These calculated values have been blurred a little, so none is exact.

Applied to the In-doped a-Ni0.50Si0.50/Si contact (sample 3, dopant on Si site 1 in plane 4, with 4 Si neighbors), approximate r²SCAN (VASP, relaxed, spin orbit: False) gives the energy of segregation from the bulk as about 0.1 eV.
The approximate HSE06 + spin-orbit coupling value of the energy of segregation from the bulk for the As-doped a-Ti0.50Si0.50/Si contact (sample 11, dopant on Si site 2 in plane 4, with 4 Si neighbors) is -0.42 eV.
For N migration by the vacancy mechanism in HfSiO4 (I41/amd, zircon-type, on O's site, paired with a vacancy of O, charge -1) (remark: At the highest saddle the closed shell isn't the lowest electronic state), we find the approximate DFT (r2SCAN) highest TS energy among impurity hops to be 3.7 eV.
Applied to Co migration by the interstitial mechanism in Al2O3 (R-3c, corundum, charge +3) (remark: At the highest saddle the closed shell isn't the lowest electronic state; If the spin changes on the way, to 4 unpaired electrons, the barrier in r2SCAN in the smaller cell could be as low as 4.15 eV; If the spin changes on the way, to 2 unpaired electrons, the barrier in r2SCAN could be as low as 3.87 eV; If the spin changes on the way, to 2 unpaired electrons, the barrier in HSE06 could be as low as 3.60 eV), approximate hybrid DFT (HSE06) gives the E_m along [0 0 1] as about 5.0 eV.
The approximate DFT (r2SCAN) number for the metastable trap level E_t − E_v (+/0) of a substitutional P impurity at the Si site adjacent to a substitutional P impurity at the Si site in alpha-quartz SiO2 (remark: the host may rearrange around P_Si–P_Si(0)) is 2.3 eV.
The approximate r²SCAN+rVV10 with HSE06 band edges value of the conduction band offset E_c(LaYO3) − E_c(BaMg2As2) for a lanthanum yttrium oxide (110)/BaMg2As2(0001) stack is about 2.00 eV.
The approximate hybrid DFT (HSE06) prediction for the binding energy E_b (> 0 is attractive) for neutral pair from neutral constituents of a substitutional Al impurity at the Si site adjacent to a substitutional N impurity at the O site in HfSiO4 (I4_1/amd, no. 141) is about 1.03 eV.
For AgZn on O-terminated diamond(001) (remark: this method failed its lab check), the approximate r²SCAN with HSE06 band edges Schottky barrier Φ_p is 1.4 eV.
We consider a zirconium nitride (100) contact to MoSSe monolayer (Se side down), for which the approximate r²SCAN+rVV10 unrelaxed W_sep is 1.33 J/m2.
For diffusion of Al-site Mg via Al vacancies in Al2O3 (C2/m, no. 12, θ-phase, net charge -4), the highest TS energy among impurity hops at the approximate hybrid DFT (HSE06) level of theory is about 2.7 eV.
The band offset shift (Si0.5Ge0.5 − Si) for O as an interstitial at the interface of Si0.5Ge0.5 on Si(001) (1.69×10¹⁴ per cm²) (remark: the alloy is an ordered stand-in), according to approximate hybrid DFT (HSE06), is 0.09 eV.
